Estimates, from a fitted model

Columns: ML-estimated E_g [eV]; ML-estimated volume per atom [Å³]; ML-estimated formation enthalpy [eV/atom]; ML-estimated thermal conductivity [W m⁻¹ K⁻¹]
Cs4Hg0.85Cu0.15Se4HO0.5 1.49, 35.2, -1.0, 0.379
Rb2Te0.04W1.96O7 3.51, 15.53, -2.3, 1.24
S4I2O15 [P1] 3.07, 15.11, -1.0, 1.93
AgBS2 3.36, 16.60, -0.36, 1.51
Ba2SrNd2Ta4O16 4.05, 14.39, -3.4, 1.27
ErCo2As3O11 3.25, 12.43, -1.9, 2.88
CdSiH2O4 5.04, 10.56, -2.0, 2.93
Hg3PS4Br 2.58, 24.4, -0.35, 0.471